Surrogate-model predictions

aluminum(III) oxide (R-3c, rhombohedral), Hf_i diffusion, corundum, neutral / surrogate DFT (r2SCAN) / migration barrier 2.18 eV
carborundum (P63mc, hexagonal), C-vacancy-assisted migration of C-site Ba, 4H, neutral / ML-predicted DFT (r2SCAN) / migration barrier 5.55 eV